Learned estimates of DFT results for known or invented materials (not calculations).

ML-HSE06 run on Tl2Mo2O7 [Fd-3m, No. 227] finished: index of refraction (n) = 2.8